ML estimates for materials that may not exist (not first-principles results).

triclinic Cr₃Ti₄(PO₄)₆ in P-1, No. 2 was studied in ML-r2SCAN+U, where its energy difference from the first conduction band to the next with the same spin equals 0.02 eV.
Within ML-r2SCAN+rVV10, P63/mcm Hf5Si3(0001) on Cmcm ScSi(111) is found to have a contact potential difference V_CPD of -0.74 eV.